Within ML-r2SCAN+rVV10, the (10-17) surface of Ba2SeS (space group R-3m) is found to have a surface energy of 0.7 J/m².